Within ML-r²SCAN+rVV10 with HSE06 band edges, a tetragonal TaMoN(001)/tetragonal CsAgO(110) stack, coincidence cell 2 (remark: this method failed a lab check) is found to have a Schottky barrier height for electrons of 0.20 eV.
Within ML-r²SCAN+rVV10 with HSE06 band edges, a cubic Yb(111)/trigonal ZrS<sub>2</sub>(0001) stack (remark: this method failed a lab check) is found to have a Schottky barrier height for electrons of 0.23 eV.
Fm-3m ScSe(100) on C2/c ZnSiO3(010) was studied in ML-r²SCAN+rVV10 with HSE06 band edges (remark: this method failed a lab check), where its Schottky barrier height for electrons equals 0.86 eV.
Within ML-r²SCAN+rVV10 with HSE06 band edges, a tetragonal Ba<sub>2</sub>Nb<sub>5</sub>O<sub>9</sub>(001)/cubic PbSe(111) stack (remark: this method failed a lab check) is found to have a Schottky barrier height for electrons of -0.61 eV.
a cubic CoSi<sub>2</sub>(111)/chalcopyrite AgAlTe<sub>2</sub>(103) stack was studied in ML-r²SCAN+rVV10 with HSE06 band edges (remark: this method failed a lab check), where its Schottky barrier height for electrons equals 1.20 eV.
Within ML-r²SCAN+rVV10 with HSE06 band edges, an orthorhombic Y<sub>4</sub>C<sub>5</sub>(010)/rhombohedral SmSI(0001) stack (remark: this method failed a lab check; 4f levels left out) is found to have a Schottky barrier height for electrons of 0.34 eV.
a 413 MAX phase AlTi<sub>4</sub>N<sub>3</sub>(0001)/rhombohedral Sb<sub>2</sub>Te<sub>3</sub>(0001) stack was studied in ML-r²SCAN+rVV10 with HSE06 band edges (remark: this method failed a lab check), where its Schottky barrier height for electrons equals -0.33 eV.
P63/mmc Zn(0001) on Fd-3m C(110), fit 4 was studied in ML-r²SCAN+rVV10 with HSE06 band edges (remark: this method failed a lab check), where its Schottky barrier height for electrons equals 4.09 eV.
an α-W(100)/tetragonal ZnGa<sub>2</sub>Te<sub>4</sub>(100) stack was studied in ML-r²SCAN+rVV10 with HSE06 band edges (remark: this method failed a lab check), where its Schottky barrier height for electrons equals 1.12 eV.
Within ML-r²SCAN+rVV10 with HSE06 band edges, a B2 HoHg(100)/orthorhombic YF<sub>3</sub>(010) stack (remark: this method failed a lab check; 4f levels left out) is found to have a Schottky barrier height for electrons of 2.27 eV.
a pyrite-type PdSb<sub>2</sub>(110)/post-perovskite CaPtO<sub>3</sub>(110) stack was studied in ML-r²SCAN+rVV10 with HSE06 band edges (remark: this method failed a lab check), where its Schottky barrier height for electrons equals 2.03 eV.
an orthorhombic NbB(001)/cubic BeS(110) stack was studied in ML-r²SCAN+rVV10 with HSE06 band edges (remark: this method failed a lab check), where its Schottky barrier height for electrons equals 1.53 eV.
Within ML-r²SCAN+rVV10 with HSE06 band edges, R-3m Bi(01-12) on Pnma CaSnO3(001) (remark: this method failed a lab check) is found to have a Schottky barrier height for electrons of 0.86 eV.
P6/mmm LaCu2(10-11) on F-43m YPtSb(110) was studied in ML-r²SCAN+rVV10 with HSE06 band edges (remark: this method failed a lab check), where its Schottky barrier height for electrons equals 0.70 eV.
a D019 Ti<sub>3</sub>Al(10-10)/rhombohedral AlF<sub>3</sub>(01-12) stack was studied in ML-r²SCAN+rVV10 with HSE06 band edges (remark: this method failed a lab check), where its Schottky barrier height for electrons equals 2.86 eV.
Within ML-r²SCAN+rVV10 with HSE06 band edges, a hexagonal TaB<sub>2</sub>(0001)/hexagonal InS(0001) stack (remark: this method failed a lab check) is found to have a Schottky barrier height for electrons of 0.70 eV.
I41/amd WB(001) on Fm-3m SrO(100) was studied in ML-r²SCAN+rVV10 with HSE06 band edges (remark: this method failed a lab check), where its Schottky barrier height for electrons equals 1.95 eV.
a tetragonal Sn(101)/cubic CdF<sub>2</sub>(110) stack was studied in ML-r²SCAN+rVV10 with HSE06 band edges (remark: this method failed a lab check), where its Schottky barrier height for electrons equals 0.44 eV.
Within ML-r²SCAN+rVV10 with HSE06 band edges, Fm-3m Au(111) on P63mc CdSe(10-10) (remark: this method failed a lab check) is found to have a Schottky barrier height for electrons of 0.38 eV.
Within ML-r²SCAN+rVV10 with HSE06 band edges, I4/mmm TiH2(101) on Fd-3m C(111), fit 4 (remark: this method failed a lab check) is found to have a Schottky barrier height for electrons of 4.34 eV.
Within ML-r²SCAN+rVV10 with HSE06 band edges, a cubic CoSi<sub>2</sub>(111)/tetragonal BaHfN<sub>2</sub>(001) stack (remark: this method failed a lab check) is found to have a Schottky barrier height for electrons of 1.85 eV.
a MAX-phase Zr<sub>2</sub>InN(0001)/cubic GaN(111)B stack, coincidence cell 2 was studied in ML-r²SCAN+rVV10 with HSE06 band edges (remark: this method failed a lab check), where its Schottky barrier height for electrons equals 0.49 eV.
Within ML-r²SCAN+rVV10 with HSE06 band edges, a CsCl-type VTc(110)/C-type Gd<sub>2</sub>O<sub>3</sub>(110) stack (remark: this method failed a lab check; 4f levels left out) is found to have a Schottky barrier height for electrons of 1.39 eV.
Within ML-r²SCAN+rVV10 with HSE06 band edges, a TiSi<sub>2</sub>(021) (Cmcm)/monoclinic Zn<sub>2</sub>V<sub>2</sub>O<sub>7</sub>(021) stack (remark: this method failed a lab check) is found to have a Schottky barrier height for electrons of 0.30 eV.